Estimates from a network trained on simulations for known or invented materials (not simulated directly)

crystalline NbZrN2 on amorphous ZrO2 was studied in ML-r2SCAN meta-GGA (remark: a learned potential made the glass; this method failed a lab check), where its effective workfunction Φ$_{eff}$ equals 3.52 eV.

Within ML-r2SCAN+rVV10, a-Si$_{0.32}$Al$_{0.29}$Y$_{0.26}$Ti$_{0.13}$O$_{1.725}$ (remark: a learned potential made the glass) is found to have a formation energy relative to the pure elements of -3.33 eV atom⁻¹.

Re(0001)/C54-structured TiSi$_2$(010) was studied in ML-r2SCAN+rVV10 (remark: this method failed a lab check), where its work of separation equals 4.31 J/m2.

Within ML-r2SCAN+rVV10 with HSE06 band edges, the F$\bar{4}$3m InP(110)/I4/mmm SrO$_2$(001) heterojunction is found to have a valence band step from SrO$_2$ to InP of 1.27 eV.

a-As$_{12}$Ge$_7$Sb$_{23}$Te$_{58}$ was studied in ML-r2SCAN+rVV10 (remark: a learned potential made the glass), where its mass per unit volume equals 5.69 g/cm3.

Within ML-r2SCAN+rVV10 with HSE06 band edges, Pm-3n W(111) on P63/mmc K3Sb(0001) (remark: this method failed a lab check) is found to have an n-SBH of -0.34 eV.

CoNb2Se4S2 [C2/m] was studied in ML-r2SCAN+rVV10, where its B$_0$ equals 43.6 GPa.

the LaAl$_x$Lu$_{1-x}$O$_3$ (x = 0.5)/PbTiO$_3$ heterojunction on a (001) LaScO$_3$ substrate was studied in an ML model of a dielectric-dependent hybrid + spin-orbit coupling (remark: this method failed a lab check), where its conduction band step from LaAl$_{0.5}$Lu$_{0.5}$O$_3$ to PbTiO$_3$ equals -3.24 eV.

Within ML-HSE06 hybrid DFT, the V$_{\mathrm{Te}}$ defect in AlMgSbTe [Pca2$_1$, No. 29] (remark: further charges may be stable) is found to have a trap level E$_t$ − E$_v$ (+1/0) of 0.89 eV.

Within ML-r2SCAN meta-GGA, amorphous In47Mn36Sn17 oxide (remark: a learned potential made the glass) is found to have a total dielectric constant (electronic + ionic) of 15.3.

Within ML-r2SCAN meta-GGA, Co$_3$MnTi$_3$Si$_2$B$_4$ [Amm2, No. 38] (remark: without LO-TO splitting) is found to have a highest Γ-point phonon frequency of 748 1/cm.

Ni alloyed with Rh (T = 400 K) was studied in ML-r2SCAN meta-GGA, where its ΔG$_{seg}$ (bulk → GB) equals -0.27 eV.